crystal	functional	remark	work of adhesion Wad for rigid separation [J/m^2]
a-HfSiO4/Ni3Cd interface	ML-r²SCAN	a learned potential made the glass	0.60
Tc3Ag on amorphous SiO2	ML-r²SCAN	a learned potential made the glass	0.54
CdZr on amorphous HfO2 with 4.5 O/nm² between them	ML-r²SCAN	a learned potential made the glass	3.47
a-HfO2/largely disordered MoTa interface	ML-r²SCAN	a learned potential made the glass	3.08
crystalline CuRh on amorphous ZrO2	ML-r²SCAN	a learned potential made the glass	1.26
a-ZrO2/BiSb interface	ML-r²SCAN	a learned potential made the glass	0.28
a-HfO2/Zn3Au interface	ML-r²SCAN	a learned potential made the glass	0.98
a-HfO2/AgSc interface	ML-r²SCAN	a learned potential made the glass	3.36
a-Al2O3/crystalline Ta3Re interface, interfacial oxygen 7 nm⁻²	ML-r²SCAN	a learned potential made the glass	2.07
a-HfSiO4/crystalline Hf interface	ML-r²SCAN	a learned potential made the glass	3.13
a-HfO2/Hf3Sr interface	ML-r²SCAN	a learned potential made the glass	2.77
a-HfO2/Tc3Ag interface	ML-r²SCAN	a learned potential made the glass	1.21
a-HfO2/Ag3Pd interface	ML-r²SCAN	a learned potential made the glass	0.68
LuC on amorphous Al2O3	ML-r²SCAN	a learned potential made the glass	3.06
a-SiO2/Hf3Ti interface	ML-r²SCAN	a learned potential made the glass	3.44
a-SiO2/crystalline Hf3ZrN4 interface	ML-r²SCAN	a learned potential made the glass	0.70